Output of a DFT surrogate for known or invented materials.

With ML-r2SCAN with HSE06 band edges, we obtain for substitutional Ti on the Mg site (TiMg) in Ba4MgN6Si2 in Fddd, No. 70 (growth conditions giving the lowest defect formation energy) (remark: further charges may be stable) a formation energy E_f of the defect with charge -1 for a Fermi level at the top of the valence band of 4.6 eV.

With ML-DFT (r2SCAN), we obtain for the V-Y compound V5Y3 in P4/mmm, No. 123 an absorption cross section per unit volume of a small sphere in water from 700 to 1350 nm of 5.0 μm²/μm³.

With ML-DFT (r2SCAN), we obtain for Fe3Nb2O5S2 in P-42m, No. 111 an ε_2^inter(5 eV) of 5.4.

With ML-r2SCAN + spin-orbit coupling, we obtain for Ra2CaZnCd2F12 in I41/a a valence-band spin-splitting coefficient α of 0.000 eV Å.

Calculations on BaCrFeO6Sc in Pc, No. 7 with ML-r2SCAN+U yield a K of 165 GPa.

With ML-DFT (r2SCAN), we obtain for the La-Co-Ga compound La12Co6Ga in Im-3, No. 204 an intensity reflection coefficient at 633 nm of 60 %.

Calculations on Nb4WGe3 in I4/mcm with ML-DFT (r2SCAN) yield a ρλ product along the best axis of 16 ×10⁻¹⁶ Ω m².

With ML-r2SCAN+rVV10, we obtain for the tantalum yttrium boride Ta3YB6 in P63/mcm, No. 193 a total density of states (TDOS) at E_F of 0.19 per eV per atom.

Calculations on CuLi7O16Si4Sr4 in P-4, No. 81 with ML-r2SCAN shifted to the HSE06 gap yield an Abbe number (ν_d) of 61.

With ML-DFT (r2SCAN), we obtain for the Th-Mg-Pd-Pt compound ThMg4PdPt6 in I4/mmm, No. 139 an intensity reflection coefficient at 650 nm of 59 %.

Calculations on Ca2ScAl3Ga in Fmmm with ML-DFT (r2SCAN) yield a largest principal value of ω_p of 3.5 eV.

Calculations on Al2ZnCdGa2Se4S4 in P21 with ML-DFT (r2SCAN) yield a Debye-averaged speed of sound of 2.7 km s⁻¹.